These calculated values have been blurred a little, so none is exact

approximate HSE06 predicts that the nearest-neighbour configuration of Zr at a site normally held by Hf and In at a site normally held by Hf in baddeleyite-type HfO2 has a fixed-charge binding energy for In_Hf(0) + Zr_Hf(0) → In_Hf–Zr_Hf(0) of -0.54 eV.
approximate HSE06 predicts that F replacing an O atom paired with a V_Hf vacancy in HfZrO4 (space group Pc) (an ordered alloy) (remark: F_O–v_Hf(+1) can rearrange into a lower defect; the host may rearrange around F_O–v_Hf(+1); F_O–v_Hf can rearrange into a lower defect; v_Hf(0) can rearrange into a lower defect; the host may rearrange around v_Hf(0); v_Hf can rearrange into a lower defect) has a stabilization energy of the pair in F_O(+1) + v_Hf(0) → F_O–v_Hf(+1) of 0.3 eV.
approximate HSE06 predicts that a vanadium atom occupying a Si lattice site paired with a P atom occupying a Si lattice site in 4H-carborundum has a pairing energy for Fermi energy at the valence band edge (positive means attraction) of -0.72 eV.
approximate HSE06 predicts that a complex of boron replacing an aluminum atom and hafnium in place of one aluminum atom in wurtzite AlN has a binding energy (positive if they attract) (B_Al(0) + Hf_Al(0) → B_Al–Hf_Al(0)) of -0.03 eV.